Properties predicted by machine learning for materials that may not exist (not first-principles results)

Task: estimate the ML-r²SCAN result for BaCa8Hf2Ga (space group Amm2).
Answer: plasma energy 1.52 eV